Estimates, from a fitted model

ML-estimated thermal conductivity [W/(cm K)]:
PrLiSeO 0.030
Nd4Se3Cl6 0.011
SrGeS<sub>2</sub> 0.016
CuCo<sub>1.05</sub>Sn<sub>0.95</sub>S<sub>4</sub> 0.021
BeSn 0.51
Dy2Te1.95S1.05 0.013
Yb5Re24 0.14
CsRbTe [Pnma] 0.0066